# Predictions of a model fitted to DFT for known or invented materials (not simulated directly)

Rh4Ir4Fe6Ga2In (space group R-3m, rhombohedral), (01-12) facet by ML-PBEsol → WF 4.76 eV
As2S (space group P-3m1), (10-13) surface by ML-r²SCAN+rVV10 → WF 4.77 eV
Ti4VSi3 (space group P-31m), (10-11) surface by ML-r2SCAN → WF 3.68 eV
Al8Cu4Ca (space group I4/mmm, tetragonal), (105) facet by ML-r2SCAN → WF 4.04 eV